Surrogate-model predictions

At the ML-r2SCAN+rVV10 level, Ti(0001) on Al-ended Nb2AlC(0001) (211 MAX structure) (remark: this method has passed no lab check, and failed one on pairs that react) shows an interfacial work of separation of 3.95 J/m^2.